# Machine-learning estimates

HgSnF6 (Fm-3m), interstitial F by ML-r²SCAN with HSE06 band edges (remark: further charges may be stable) → transition level above valence band (0/-1) 1.77 eV
W8Rh (R-3), (2-1-13) surface by ML-BEEF-vdW, on RPBE's structures → adsorption energy of O by BEEF-vdW -1.75 eV
Ca3V2O8 (R-3m) by ML-r2SCAN meta-GGA → mean electron mass 3.0 m_e
ordered In0.25Al0.75N (Cm), N interstitial (N(i)) by ML-HSE06 hybrid DFT (remark: further charges may be stable) → transition level above valence band (0/-1) 2.34 eV
Ru (11-20) contact to 1L-phosphorene by ML-r²SCAN+rVV10 with HSE06 band edges (remark: this method failed a lab check) → electron barrier 0.68 eV
junction between Al0.1875Ga0.8125P0.5625Sb0.4375 and Hg0.1875Zn0.5625Cd0.125Mg0.125Se, coherently strained to (001)-oriented InAs by ML-HSE06 + SOC (remark: this method failed a lab check) → hole barrier from the first layer into the second 0.91 eV
LuSi (Pnma), (001) facet by ML-r2SCAN meta-GGA → work function 3.36 eV
YPtCu (Cmcm) by ML-r2SCAN meta-GGA → bulk modulus 120 GPa
P6_3/mmc Ti2AlN (0001)/Fd-3m Y2Ti2O7 (110) by ML-r²SCAN+rVV10 with HSE06 band edges (remark: this method failed a lab check) → electron barrier 0.48 eV
SnMo2O5 (Cc) by ML-HSE06 hybrid DFT → estimated band gap 1.05 eV
LiCa3Ni (Pm-3m) by ML-r2SCAN meta-GGA → plasma frequency 3.96 eV
MgWO4 (010) covered by Pb (001) by ML-r²SCAN+rVV10 with HSE06 band edges → electron barrier 0.79 eV